Values estimated by a neural network for known or invented materials (not first-principles results).

[ML-r2SCAN with HSE06 band edges] L21 Fe₂SiTi, substitutional Ga impurity at the Si site (Ga(Si)) (remark: further charges may be stable): transition level below conduction band (0/-1) = 1.87 eV
[ML-r2SCAN with HSE06 band edges] monoclinic AuO₄P [C2/c], substitutional C impurity at the P site (C(P)) (remark: further charges may be stable): transition level below conduction band (0/-1) = 1.95 eV